Task: estimate the ML-r²SCAN+rVV10 result for As1 Ba2 Bi1 Mg1 [Cmc21, No. 36].
Answer: ΔEf with SOC -1.12 eV atom⁻¹

Q: What does ML-r²SCAN+rVV10 give for CuTe(001)/In(101)?
A: The shortest nearest-neighbor distance across the interface is 3.30 angstrom.

Q: What does ML-HSE06 + SOC give for the interface of In0.25Al0.75As with In0.5Ga0.5As0.25P0.75 (substrate: GaAs(001))?
A: The predicted Eg(In0.5Ga0.5As0.25P0.75) is 1.61 eV.

Task: estimate the ML-r²SCAN result for Mg2Ni5Al [I4/mmm].
Answer: ρλ 13.4 ×10⁻¹⁶ Ω m²